Values estimated by a neural network for known or invented materials (not calculations):

[ML-r²SCAN] InPt2K2 (P-3m1): plasma frequency = 3.9 eV
[ML-r²SCAN] SnAuCa (P213): plasma frequency = 2.5 eV
[ML-r²SCAN] Sn5Sb6 (R-3m): plasma frequency = 6.0 eV
[ML-PBEsol, from the Fermi surface] Ti3Se4Br (C2/m): mean plasma frequency = 1.9 eV
[ML-r²SCAN] Al5AuLa (P4/mmm): plasma frequency = 5.1 eV
[ML-r²SCAN] La3GeSi (Pmmn): plasma frequency = 2.1 eV
[ML-r²SCAN] CrFeNi16Ir8 (C2/m): plasma frequency = 3.4 eV
[ML-r²SCAN] SnAuTb (P63mc): plasma frequency = 1.5 eV
[ML-r²SCAN] SnTi4GeN2 (P-6m2): plasma frequency = 4.6 eV
[ML-r²SCAN] CoSc3B7 (Cmcm): plasma frequency = 2.5 eV
[ML-r²SCAN] Nb5AlV8N11 (R3m): plasma frequency = 2.9 eV
[ML-r²SCAN] Cu3Mn4Ti9 (Pm-3m): plasma frequency = 3.1 eV
[ML-r²SCAN] Rh2Pt27Sc3Mg17 (P4/mmm): plasma frequency = 3.9 eV
[ML-r²SCAN] NiCu4Au5 (P4/mmm): plasma frequency = 6.8 eV
[ML-r²SCAN] FeInGa2 (P4/mmm): plasma frequency = 3.7 eV
[ML-r²SCAN] Zr9Sn2GeRu12 (P3): plasma frequency = 1.9 eV
[ML-r²SCAN] Cu13ZnMgTh2Hf (P4mm): plasma frequency = 3.9 eV
[ML-r²SCAN] BaRuIrSi2 (I-4m2): plasma frequency = 3.6 eV
[ML-r2SCAN, from the Fermi surface] Ta3YC4 (I4/mmm): mean plasma frequency = 5.5 eV
[ML-r²SCAN] AlZnYEr (Cmmm): plasma frequency = 3.3 eV
[ML-r²SCAN] Ir2Ga3In3Ta2Sc8 (Pmn21): plasma frequency = 1.9 eV
[ML-r²SCAN] AuAs2 (Pa-3): plasma frequency = 4.9 eV
[ML-r²SCAN] Sn6Ag11ZrCa3Sr3 (Imm2): plasma frequency = 2.3 eV
[ML-r²SCAN] Ga4ZnHfYLa (R-3m): plasma frequency = 3.5 eV